Within ML-r²SCAN, the (101) surface of MgAs3 in I4/mmm is found to have an E_vac − E_F of 4.45 eV.

An isolated Ga impurity in Au in Fm-3m, no. 225 was studied in ML-r²SCAN, where its dissolution energy from the elemental solute equals -0.22 eV.

amorphous Sn0.62Ti0.38O2 was studied in ML-r2SCAN+rVV10 (remark: a learned potential made the glass), where its mass density equals 5.67 g/cm^3.

Within ML-r²SCAN, C24H31BN9Tl(11-23) in R3m, no. 160 is found to have a VBM depth below vacuum of 5.38 eV.

Within ML-PBEsol + SOC, YCo4Sn6 in I-42m is found to have a resistivity ρ at 300 K of 61 μΩ·cm.

Within ML-r²SCAN, Ca15Fe2Cu4NiN8 in Cmce, no. 64 is found to have an ω_p of 1.37 eV.

largely disordered Zr3Rh in contact with a-HfO2 was studied in ML-r²SCAN (remark: a learned potential made the glass), where its unrelaxed work of separation equals 3.86 J m⁻².

Y2MoO6 in P21/c, no. 14 was studied in ML-r²SCAN, where its shear modulus of elasticity equals 52 GPa.

Within ML-r²SCAN, a neutral vacancy on the Ba sublattice in Ba2AgAu6Si in R-3m, no. 166 (Ba-rich regime) is found to have a formation energy of 3.40 eV.

Pd2MnSb in Fm-3m, no. 225 was studied in ML-r²SCAN, where its estimated band gap equals 0.00 eV.

Within ML-r²SCAN, amorphous As23Ni51Te26 (remark: a learned potential made the glass) is found to have a static relative permittivity of 18.9.

In(101) on La2O3(0001) (A-type sesquioxide structure) was studied in ML-r2SCAN+rVV10 with HSE06 band edges, where its barrier height Φ_Bn equals 1.86 eV.